# Predictions of a model fitted to DFT (not calculations)

[ML-r2SCAN+rVV10] Cu1 La1 Te3 Ti1 (space group #62): effective mass (holes) = 1.0 m_e